Surrogate-model predictions

{"formula": "C2/m CuAl(10-1) on Fm-3m Co(100)", "xc": "ML-estimated r²SCAN+rVV10", "work of separation [J m⁻²]": 3.65}
{"formula": "delafossite PtCoO2(0001) with a cubic SrPd2(111) overlayer", "xc": "ML-estimated r²SCAN+rVV10", "work of separation [J m⁻²]": 3.56}
{"formula": "monoclinic HfSe3(001) with a hexagonal CuScO2(11-20) overlayer", "xc": "ML-estimated r²SCAN+rVV10", "work of separation [J m⁻²]": 0.48}
{"formula": "orthorhombic InS(010) with a 3C-Ag(111) overlayer", "xc": "ML-estimated r²SCAN+rVV10", "remark": "this method failed a lab check: work of separation", "work of separation [J m⁻²]": 1.06}
{"formula": "cubic TiRu(100) with a trigonal Co2AlSi2(11-20) overlayer", "xc": "ML-estimated r²SCAN+rVV10", "work of separation [J m⁻²]": 4.07}
{"formula": "F-43m TiCoSb(110) on Pm-3m BaSnO3(110)", "xc": "ML-estimated r²SCAN+rVV10", "work of separation [J m⁻²]": 2.51}
{"formula": "cubic LuPd(111) with a cubic CoAl(110) overlayer", "xc": "ML-estimated r²SCAN+rVV10", "work of separation [J m⁻²]": 3.25}
{"formula": "P-3m1 Mg3Sb2(0001) on P63mc ZnS(0001)B", "xc": "ML-estimated r²SCAN+rVV10", "work of separation [J m⁻²]": 1.24}
{"formula": "β-Zr2N2S(0001) with a ζ-Fe2N-type W2C(101) overlayer", "xc": "ML-estimated r²SCAN+rVV10", "remark": "this method failed a lab check: work of separation", "work of separation [J m⁻²]": 3.17}
{"formula": "cubic LaPt2(111) with a cubic YB12(111) overlayer", "xc": "ML-estimated r²SCAN+rVV10", "work of separation [J m⁻²]": 4.36}
{"formula": "CsCl-type TbMg(111) with a face-centered cubic Al(111) overlayer", "xc": "ML-estimated r²SCAN+rVV10", "work of separation [J m⁻²]": 2.26}
{"formula": "F-43m ZnS(110) on Pna21 CdP2(110)", "xc": "ML-estimated r²SCAN+rVV10", "work of separation [J m⁻²]": 0.62}
{"formula": "orthorhombic Ba3P4(100) with a hexagonal Hf(10-10) overlayer", "xc": "ML-estimated r²SCAN+rVV10", "remark": "this method failed a lab check: work of separation", "work of separation [J m⁻²]": 2.2}
{"formula": "orthorhombic CaSnO3(001) with a rhombohedral perovskite LaCuO3(01-12) overlayer", "xc": "ML-estimated r²SCAN+rVV10", "remark": "this method failed a lab check: work of separation", "work of separation [J m⁻²]": 1.9}
{"formula": "P63/mmc Pt2B(0001) on P63/mmc SrCuAs(0001)", "xc": "ML-estimated r²SCAN+rVV10", "remark": "this method failed a lab check: work of separation", "work of separation [J m⁻²]": 1.63}
{"formula": "tetragonal PdHg(101) with an orthorhombic Ni2Si(100) overlayer", "xc": "ML-estimated r²SCAN+rVV10", "work of separation [J m⁻²]": 2.52}